Values estimated by a neural network for real and hypothetical materials

1. Ga$_{2}$Ir$_{5}$Ta in I4/mmm: ML-r2SCAN meta-GGA predicted band-gap energy 0.00 eV
2. Hg2CdMgTe4 in I-4: ML-HSE06 hybrid DFT predicted band-gap energy 1.14 eV
3. Ti$_{2}$CaO$_{4}$ in Cmcm: ML-r2SCAN+U m$_{h}$* 7.1 mₑ
4. BiAsO$_{4}$ in I4$_{1}$/amd, at a temperature of 300 K: ML-r2SCAN meta-GGA lattice contribution to thermal conductivity in the isotopically pure limit 2.94 W/mK
5. Zn$_{4}$Te$_{3}$S in R3m: ML-HSE06 hybrid DFT formation energy per atom -0.63 eV atom⁻¹
6. In4SbAs3 in P-43m, neutral As vacancy, As-rich: ML-r2SCAN+rVV10 ΔE$_{f}$ 2.58 eV
7. amorphous Ge4Si2Ga89Te5: ML-r2SCAN meta-GGA (remark: a learned potential made the glass) static dielectric constant 20.0
8. K$_{7}$Cs$_{2}$ in R$\bar{3}$m: ML-r2SCAN meta-GGA formation energy per atom 0.00 eV atom⁻¹
9. ScAgZn in P63/mmc: ML-r2SCAN meta-GGA predicted band-gap energy 0.00 eV
10. SF$_{6}$ in P$\bar{3}$m1, phosphorus substitutional on sulfur: ML-HSE06 hybrid DFT (remark: further charges may be stable) (0/−1) acceptor level above the valence band 3.46 eV
11. amorphous W$_{0.62}$Ta$_{0.25}$Si$_{0.13}$: ML-r2SCAN meta-GGA (remark: a learned potential made the glass; the modulus is about 15% above a fully relaxed glass's) Young modulus 216 GPa
12. F-43m ZnTe(100) on P63mc AlN(10-10), fit 2: ML-r2SCAN+rVV10 (remark: this method failed a lab check) W$_{sep}$ 1.06 J/m2